Machine-learning estimates, not calculations

m-HfO₂, P on the O site neighboring Ag on the Hf site (P_O–Ag_Hf)
functional: ML-predicted HSE06 hybrid DFT
pair binding energy (Fermi level at the host's own trapped hole's level, positive means attraction): 2.46 eV

4H-SiC (space group P6₃mc), vacancy-mediated N diffusion on the Si sublattice, triply positive
functional: ML-HSE06 hybrid DFT
migration barrier: 6.81 eV